These notes report only estimates from a machine-learned model of what the named methods would give, not calculations or measurements. Some random noise has been added.

Applied to a film of TiAl(101) on orthorhombic perovskite-type CaZrO3(001) with 9.8e14 atoms/cm² of Cl at the interface (remark: not checked against measurements), ML-estimated DFT-r2SCAN gives the interfacial work of separation (both surfaces relaxed, impurity retained by the one that binds it more strongly) as 0.04 J/m^2.
Checked the ML-estimated DFT-r2SCAN separation energy per unit area (after relaxation, impurity kept on the side that minimizes the energy) for Cu(111) deposited over H impurities at 1.2e15 cm⁻² on Al-terminated 211 MAX-type Nb2AlC(0001) (remark: not checked against measurements) and got 1.27 J/m^2.
The ML-estimated r2SCAN+rVV10 number for the relaxed work of adhesion of a layer of Ga(010) on a substrate of rhombohedral trifluoride-type AlF3(10-10) with 5.8 atoms/nm² of C sandwiched between them (remark: this method failed a lab check: a work of adhesion's change between two substrates) is 0.30 J/m^2.
In ML-estimated DFT-r2SCAN, the work of separation associated with the Al(111)-on-Al-terminated aluminium diboride-type AlB2(0001) interface carrying a sheet density of 7.5e14 H atoms per cm² (remark: not checked against measurements) is about 1.0 J/m^2.
The ML-estimated DFT-r2SCAN functional places the relaxed work of separation (cost per unit area of detaching the film, with the impurity on the more favourable face) for Co(0001) on TaN(110) (rock salt type) with Al at a coverage of 1/3 ML where the two meet (remark: not checked against measurements) at about 3.5 J/m^2.
According to ML-estimated DFT-r2SCAN, the work of separation (relaxed, with the impurity staying on whichever surface gives the lower energy) for a film of Sb(0001) on tugarinovite-type WO2(111) with N at an areal density of 11.9 nm^-2 at the interface (remark: not checked against measurements) equals about 0.0 J/m^2.
The value we adopt for the ML-estimated r2SCAN+rVV10 work of adhesion (energy per area to part the interface into relaxed surfaces, leaving the impurity where the energy is lower) of the interface between CuAu(101) and Co2Si-type Ni2Si(210) containing an amount of F equivalent to 0.83 ML (remark: this method has passed no lab check, and failed one on pairs that react) is 0.28 J/m^2.
